Compound & Space group & Theory & ΔE$_{f}$ [eV per atom] \\
\hline
Ba6As2NS & P21/c & ML-r2SCAN+rVV10 & -1.31 \\
CoTi$_{3}$V$_{2}$P$_{6}$O$_{24}$ & P1, #1 & ML-r2SCAN+U & -2.66 \\
NaBCuWO6 & P21/m & ML-hybrid DFT (HSE06) & -1.94 \\
Au2NiPb & P-3m1 & ML-r2SCAN+rVV10 & 0.03 \\